| Crystal | Symmetry | Method | Remark | Result |
|---|---|---|---|---|
| a-Sc$_{0.6}$Si$_{0.4}$O$_{1.03}$N$_{0.44}$ in contact with 4H-SiC | - | ML-r2SCAN with hybrid band edges | a learned potential made the glass; this method failed a lab check | electron barrier 1.10 eV |
| tetragonal Sr$_{4}$SnTe$_{5}$ | I4 | ML-r2SCAN+rVV10 | - | bulk modulus 35.4 GPa |